BaMnH₉ (P6₃/mmc) / ML-r2SCAN shifted to the HSE06 gap / direct absorption at 589 nm 0.0 per μm
ordered Al₂Zn₀.₅Cd₀.₅TeSe₃ (P2₁) / ML-r2SCAN+rVV10 shifted to the HSE06 gap / direct absorption at 589 nm 0.0 per μm
Na₂WF₇ (C2/c) / ML-r2SCAN+U shifted to the HSE06 gap / direct absorption at 589 nm 0.0 per μm
ordered Na₀.₄K₀.₆H (C2/m) / ML-r2SCAN shifted to the HSE06 gap / direct absorption at 589 nm 0.0 per μm
Cs2Li2ThTe4 (C2/m) / ML-r2SCAN+rVV10 shifted to the HSE06 gap / direct absorption at 589 nm 0.0 per μm
ZnMn₃Al₈O₁₆ (P4̄m2) / ML-r2SCAN+U shifted to the HSE06 gap / direct absorption at 589 nm 0.0 per μm
P₂OSe₂ (C2/m) / ML-r2SCAN+rVV10 shifted to the HSE06 gap / direct absorption at 589 nm 5.0 per μm
CsNbO3 (Cmcm) / ML-r2SCAN shifted to the HSE06 gap / direct absorption at 589 nm 0.0 per μm
K₂Sc₂TiW₄O₁₈ (P1̄) / ML-r2SCAN shifted to the HSE06 gap / direct absorption at 589 nm 0.0 per μm
MgZnIn2Ga2O8 (P-1) / ML-r2SCAN+rVV10 shifted to the HSE06 gap / direct absorption at 589 nm 0.0 per μm
RbTl₇O₁₀(OH)₂ (C2/c) / ML-r2SCAN shifted to the HSE06 gap / direct absorption at 589 nm 3.6 per μm
TlAl(WO3)2 (C2/c) / ML-r2SCAN shifted to the HSE06 gap / direct absorption at 589 nm 1.2 per μm
KH₂PO₄ (P1) / ML-r2SCAN shifted to the HSE06 gap / direct absorption at 589 nm 0.0 per μm
ScRhMn (F4̄3m) / ML-r2SCAN shifted to the HSE06 gap / direct absorption at 589 nm 41.6 per μm
BaNiGaF₆ (C2) / ML-r2SCAN shifted to the HSE06 gap / direct absorption at 589 nm 0.0 per μm
Zr₃GeO₈ (Fdd2) / ML-r2SCAN shifted to the HSE06 gap / direct absorption at 589 nm 0.0 per μm
Mg₆Se₅S (C2/m) / ML-r2SCAN+rVV10 shifted to the HSE06 gap / direct absorption at 589 nm 0.0 per μm
Ag₃TbSi₂O₇ (P6₃/mcm) / ML-r2SCAN shifted to the HSE06 gap / direct absorption at 589 nm 0.0 per μm
NaSe3Br (P-1) / ML-r2SCAN+rVV10 shifted to the HSE06 gap / direct absorption at 589 nm 3.7 per μm
AgRuCl₇ (P2₁/c) / ML-r2SCAN+rVV10 shifted to the HSE06 gap / direct absorption at 589 nm 20.5 per μm
LiSnN (P6₃mc) / ML-r2SCAN+rVV10 shifted to the HSE06 gap / direct absorption at 589 nm 0.1 per μm
FrK5ThGa2I12 (C2) / ML-r2SCAN+rVV10 shifted to the HSE06 gap / direct absorption at 589 nm 0.0 per μm
CsRbCdSb (P2₁/m) / ML-r2SCAN shifted to the HSE06 gap+SOC / direct absorption at 589 nm 21.0 per μm
FrAt (Pm3̄m) / ML-r2SCAN shifted to the HSE06 gap+SOC / direct absorption at 589 nm 0.1 per μm